Q: What does ML-r²SCAN+rVV10 give for CdRb2Cs2P2 (R-3m, no. 166)?
A: The hole mass (in the ab plane) is 1.45 m_e.

Q: What does ML-r²SCAN+rVV10 give for Y3SBr7 (P3m1)?
A: The hole mass (in the ab plane) is 5.4 m_e.

Task: estimate the ML-r2SCAN result for Zn4MgS5 (P3m1, no. 156).
Answer: hole mass (in the ab plane) 0.97 m_e

Task: estimate the ML-r2SCAN result for CoMg3N3 (P6_3/m, no. 176).
Answer: hole mass (in the ab plane) 4.6 m_e

Q: What does ML-r²SCAN+rVV10 give for Be3LaN3 (R-3, no. 148)?
A: The hole mass (in the ab plane) is 0.99 m_e.

Q: What does ML-r²SCAN+rVV10 give for CeGdH2Cl4 (P-6m2)?
A: The hole mass (in the ab plane) is 25.4 m_e.

Q: What does ML-r2SCAN give for Na2HgCr2O8 (R-3m)?
A: The hole mass (in the ab plane) is 2.30 m_e.

Q: What does ML-r2SCAN give for K3CO3F (R-3c, no. 167)?
A: The hole mass (in the ab plane) is 5.8 m_e.

Task: estimate the ML-r²SCAN+rVV10 result for KEuSb (P4/nmm).
Answer: hole mass (in the ab plane) 34 m_e

Q: What does ML-r²SCAN+rVV10 give for Li12Ge2S5 (R-3m, no. 166)?
A: The hole mass (in the ab plane) is 0.55 m_e.

Q: What does ML-r²SCAN+rVV10 give for Cu3CdO6H6Cl2 (P-3m1, no. 164)?
A: The hole mass (in the ab plane) is 4.8 m_e.

Q: What does ML-r2SCAN give for Ca2ZnP2 (I41/acd)?
A: The hole mass (in the ab plane) is 0.59 m_e.

Task: estimate the ML-r2SCAN result for BaSrNCl (P-42m).
Answer: hole mass (in the ab plane) 4.3 m_e

Task: estimate the ML-r2SCAN result for BaTa2O6 (barium metatantalate) (P4_2/mnm, no. 136).
Answer: hole mass (in the ab plane) 2.12 m_e

Q: What does ML-r2SCAN give for Ag2CaF8 (I422, no. 97)?
A: The hole mass (in the ab plane) is 3.8 m_e.

Task: estimate the ML-r2SCAN result for NbCu2LiS4 (I-4, no. 82).
Answer: hole mass (in the ab plane) 1.79 m_e

Q: What does ML-r2SCAN give for Ag2CdSiS4 (I-42m)?
A: The hole mass (in the ab plane) is 1.08 m_e.

Task: estimate the ML-r²SCAN+rVV10 result for LiBaSb (P4/nmm).
Answer: hole mass (in the ab plane) 0.36 m_e

Q: What does ML-r2SCAN give for AgBa2O2F (R-3m, no. 166)?
A: The hole mass (in the ab plane) is 7.9 m_e.

Task: estimate the ML-r2SCAN result for PuSi3As3 (R-3, no. 148).
Answer: hole mass (in the ab plane) 1.49 m_e

Task: estimate the ML-r2SCAN result for Ag2Zn2Ca3P4 (P-3m1, no. 164).
Answer: hole mass (in the ab plane) 0.174 m_e

Q: What does ML-r²SCAN+rVV10 give for In2YLiBr6 (R3, no. 146)?
A: The hole mass (in the ab plane) is 2.45 m_e.

Task: estimate the ML-r2SCAN result for La3DyBeS7 (P-31m).
Answer: hole mass (in the ab plane) 1.20 m_e

Task: estimate the ML-r2SCAN result for Na3Sr4YI8N2 (R-3m).
Answer: hole mass (in the ab plane) 2.86 m_e

Q: What does ML-r²SCAN+U give for Zn2La2O5 (P4_2/m, no. 84)?
A: The hole mass (in the ab plane) is 2.62 m_e.

Task: estimate the ML-r²SCAN+U result for MnCoTiAs3O12 (R3c, no. 161).
Answer: hole mass (in the ab plane) 6.1 m_e

Task: estimate the ML-r2SCAN result for SrRb2As2O6 (R-3m, no. 166).
Answer: hole mass (in the ab plane) 3.2 m_e

Q: What does ML-r2SCAN give for Tb2O2Te (terbium oxytelluride) (P6_3/mmc, no. 194)?
A: The hole mass (in the ab plane) is 0.39 m_e.

Task: estimate the ML-r2SCAN result for CrSc6O12 (R-3, no. 148).
Answer: hole mass (in the ab plane) 3.2 m_e

Task: estimate the ML-r2SCAN result for Ba2SO2N2 (I4/mmm, no. 139).
Answer: hole mass (in the ab plane) 0.99 m_e

Q: What does ML-r²SCAN+rVV10 give for CaRaCl4 (P4/mmm, no. 123)?
A: The hole mass (in the ab plane) is 1.65 m_e.